# Predictions of a model fitted to DFT for possibly hypothetical materials

ML-r2SCAN meta-GGA gives Si0.23C0.56H0.21 glass (density 2.373 g/cm³) (remark: a learned potential made the glass) a static relative permittivity εr of 11.

ML-r2SCAN meta-GGA gives the (001) surface of Rh5Ir2Pt5 in C2/m a r²SCAN adsorption energy of S of -2.1 eV.

ML-r2SCAN+rVV10 gives amorphous Al67Ti21Si12 oxide (remark: a learned potential made the glass) a formation energy relative to the pure elements of -3.2 eV atom⁻¹.

ML-r2SCAN with hybrid band edges predicts that amorphous Al0.6Hf0.4O1.7 on monolayer MoS2 (remark: a learned potential made the glass; this method failed a lab check) has a conduction band offset (CBO, barrier for electrons) of 2.4 eV.

ML-HSE06 + spin-orbit coupling gives GaAs0.375P0.625/Al0.5Ga0.5P, strained to In0.75Al0.25As (001) (remark: this method failed a lab check) a CBO (second layer relative to the first layer) of 0.0 eV.

ML-r2SCAN+rVV10 predicts that S45In26Sb15Se14 glass (remark: a learned potential made the glass) has an elastic modulus of 31 GPa.

ML-r2SCAN with HSE06's shift predicts that amorphous Si90Zr10 oxynitride with 40% N (remark: a learned potential made the glass; this method failed a lab check) has a predicted optical band gap (Tauc) of 4.0 eV.

ML-r2SCAN meta-GGA predicts that IrSn/InGaP2(110) has an interfacial energy σ of 0.6 J m-2.

ML-r2SCAN+rVV10 with HSE06 band edges predicts that P42/n Zr3Si(100) on Fm-3m ScN(100) (remark: this method failed a lab check) has an n-SBH of -0.1 eV.

ML-r2SCAN+rVV10 with HSE06 band edges predicts that P-3m1 BaMg2P2(0001) on I-42d CuInS2(101) has a VBO (film relative to the substrate) of 0.1 eV.

ML-RPBE gives a (001) slab of Ca3SnGa4 in #123 an O adsorption energy (RPBE) of -1.0 eV.

ML-r2SCAN+rVV10 gives NiGe(001) (Pnma)/MoN(11-20) (P63mc) (remark: this method failed a lab check) a W_sep of 2.8 J m-2.

ML-r2SCAN meta-GGA predicts that Ca3Ta2O8 in #15 (T = 300 K) has an isotopically pure lattice thermal conductivity of 3.0 W m⁻¹ K⁻¹.

ML-HSE06 + spin-orbit coupling predicts that ZnS0.1875Se0.8125/Hg0.3125Mg0.6875S, strained to GaAs (110) (remark: this method failed a lab check) has a VBO (first layer relative to the second layer) of 0.7 eV.

ML-r2SCAN meta-GGA predicts that a (11-20) slab of ReRuOsB6 in #164 has an electron work function of 5.1 eV.

ML-r2SCAN+rVV10 predicts that Al2O3-Nb2O5-TiO2 glass (molar ratio 51.8:26.8:21.4) (remark: a learned potential made the glass) has a density (d) of 3.9 g cm⁻³.